YRh(BO3)2 [R32, no. 155]
functional: ML-r2SCAN, quasi-harmonic to first order
mean linear thermal expansion at 300 K by r2SCAN: 3.0 10⁻⁶/K

C in hcp Co at 850 K
functional: ML-r2SCAN
free energy of segregation to grain boundaries: -0.54 eV

La10Se19 [P42/n, no. 86], Br at the Se position
functional: ML-HSE06
remark: further charges may be stable
transition level above valence band (+1/0): 1.02 eV

Cr [Im-3m], dilute Ge solute
functional: ML-r2SCAN
heat of solution from its element: 0.01 eV

Ti3YC3 [Cmcm, no. 63]
functional: ML-r2SCAN
phonon-limited resistivity at 300 K: 41.8 μΩ cm

TiAl on top of β-Ga2O3(100)
functional: ML-r2SCAN with HSE06 band edges
remark: this method failed a lab check
electron barrier: 0.01 eV

Hf24Nb2C6N23 [C2/m, no. 12]
functional: ML-r2SCAN
plasma frequency: 3.95 eV

Sr3Ta2O8 [C2/c, no. 15], Sr diffusing interstitially, ion charge: 2, path: the easiest
functional: ML-HSE06 on a learned potential's paths
migration barrier: 0.62 eV

1L-PtTe2 on a PdBi2 electrode
functional: ML-r2SCAN+rVV10 with HSE06 band edges
remark: this method failed a lab check
electron barrier: 0.54 eV

1L-ZrS2 on a Co(0001) electrode
functional: ML-r2SCAN+rVV10
unrelaxed work of separation: 1.44 J/m²

Ag2Mg3Cl8 [Pbam]
functional: ML-HSE06
estimated band gap: 4.64 eV

two-layer Ti2TeS2 slab
functional: ML-r2SCAN+rVV10
remark: this method failed a lab check
work of separation: 0.342 J/m²

V4W5Mo4 [C2/m]
functional: ML-r2SCAN
estimated band gap: 0.00 eV

Se in Cu at 900 K
functional: ML-r2SCAN
free energy of segregation to grain boundaries: -0.78 eV

Sr3BAsN2 [Cm, no. 8]
functional: ML-r2SCAN+rVV10
estimated band gap: 1.51 eV

BiGaCr2S6 [P21/m, no. 11]
functional: ML-r2SCAN
shear modulus: 30.4 GPa